Surrogate-model predictions

ML-estimated r²SCAN+rVV10 run on Pm-3m ZrIr3(110) on Pnnm FeSe2(101) (remark: this method failed a lab check: work of separation) finished: ideal work of separation (W_sep) = 2.65 J/m^2
ML-estimated r²SCAN+rVV10 run on Pd3Te2(010)/ZnAl2Se4(100) interface (remark: this method failed a lab check: work of separation) finished: ideal work of separation (W_sep) = 0.5 J/m^2